orthorhombic CoMn3N4(201) surface in Cmmm, No. 65 by ML-RPBE → S adsorption energy (RPBE) 0.00 eV